rhombohedral O12 W1 Y6 in R-3, neutral vacancy on the O sublattice, O-rich limit; ML-r²SCAN; formation enthalpy: 6.15 eV
junction between AlGaSb (Al content 87.5%) and In0.25Al0.75As0.1875Sb0.8125, coherently strained to (001)-oriented InP; ML-HSE06 with spin–orbit coupling (remark: this method failed a lab check); band offset CBM(In0.25Al0.75As0.1875Sb0.8125) − CBM(Al0.875Ga0.125Sb): 0.01 eV
junction between KTaO3 and PbZr0.5Ti0.5O3, coherently strained to (001)-oriented K0.5Na0.5Ta0.5Nb0.5O3; an ML model of a dielectric-dependent hybrid with spin–orbit coupling (remark: this method failed a lab check); band offset VBM(KTaO3) − VBM(PbZr0.5Ti0.5O3): -1.17 eV
La2GaAg3Ge3O12 in P-1; ML-r²SCAN; mh*: 7.8 mₑ
K3PO2(SeO4)2 in P21; ML-r²SCAN; B0: 20.9 GPa
Ba2InV3O11 in P21/c; ML-r²SCAN; rigidity modulus: 29.6 GPa
orthorhombic O6 Sb2 W1 in Fmm2, neutral vacancy on the O sublattice, O-rich limit; ML-r²SCAN; formation enthalpy: 3.74 eV
tetragonal Hf3Si2(100) deposited on hexagonal Si3N4(10-10); ML-r2SCAN+rVV10 with HSE06 band edges (remark: this method failed a lab check); barrier height ΦBn: 3.14 eV
orthorhombic As4 B1 O20 Sc3 Sr4 in Pnma; an ML model of an optimally tuned hybrid with spin-orbit coupling; predicted bandgap: 7.16 eV
tetragonal Ba2 Br3 H1 O4 in P4/mmm; ML-r2SCAN+rVV10; rigidity modulus: 16.9 GPa
amorphous Fe54La34Ba12 oxide; ML-r2SCAN+rVV10 (remark: a learned potential made the glass); modulus of elasticity: 73 GPa
Na3Li3Y4O9 in R3m, (11-20) surface; ML-r²SCAN; surface formation energy: 1.10 J m-2
Y/O-terminated diamond(111) Schottky contact; ML-r2SCAN with HSE06 band edges (remark: this method failed a lab check); barrier height ΦBn: 4.29 eV
W(110)/VC(001); ML-r2SCAN+rVV10 (remark: this method failed a lab check); W_sep: 4.25 J m-2
PdAl in Pm-3m, Al and Pd on each other's sites, charge: 0; ML-r²SCAN; formation energy of a close antisite pair: 2.11 eV
N12H15BrO3 in P-1; ML-HSE06; predicted bandgap: 4.96 eV
hexagonal Au2 O1 Se4 Zr1(0001) in P63/mmc; ML-r²SCAN; vacuum work function: 5.84 eV
orthorhombic Pd5 Ta1 in Cmmm; ML-r²SCAN; ΔEf: -0.40 eV atom⁻¹
monoclinic Hg1 In3 Li3 S9 Zn2 in Cm; ML-r²SCAN; effective mass of electrons: 0.256 mₑ
monoclinic Mg1 Np1 S4 Tl2 in P2/m; ML-r2SCAN+rVV10; mh*: 0.74 mₑ
monolayer InSe on Ti2CCl2; ML-r2SCAN+rVV10; work per unit area to rigidly separate the interface: 0.22 J m-2
glassy B2O3–K2O–TeO2–Al2O3 (38.1 mol% B2O3, 17.8 mol% K2O, 30.5 mol% TeO2, 13.6 mol% Al2O3); ML-r2SCAN+rVV10 (remark: a learned potential made the glass); mass density (ρ): 2.95 g/cm3
orthorhombic Ga5 Ge2 in Pbca; ML-r²SCAN (remark: without LO-TO splitting); ω_max(Γ): 248 cm⁻¹
cubic Nd2 O7 Zr2 in Fd-3m; ML-r²SCAN; rigidity modulus: 94 GPa
tetragonal Ba3 Si2(105) in P43212, from the bulk band edges; ML-HSE06; valence band maximum below the vacuum level: 2.27 eV
CaSe3O10 in P21/c, N on O's site; ML-HSE06 (remark: further charges may be stable); (+/0) thermodynamic transition level above the valence band edge: 1.91 eV
orthorhombic B5 Sb1 Sc3 in Cmcm; ML-r²SCAN; rigidity modulus: 115 GPa
monoclinic H4 N2 Zn1 in P21/c; ML-r²SCAN; B0: 19.0 GPa
AgMg31O32 in I4; ML-SCAN; predicted bandgap: 0.66 eV
Al(111)/VC(110); ML-r2SCAN+rVV10 (remark: this method failed a lab check); W_sep: 3.78 J m-2
monoclinic Pb2 Sn3 Sr1 Te6(010) in C2/m; ML-r2SCAN+rVV10; surface formation energy: 0.38 J m-2
orthorhombic C4 Ta2 V1 in Cmcm; ML-r²SCAN; ħω_p: 3.53 eV